Rough figures, taken from calculations and perturbed at random

Q: What does approximate HSE06 give for the C_B-C_N complex in bulk hexagonal BN?
A: The +1/0 level below the conduction band minimum is 5.35 eV.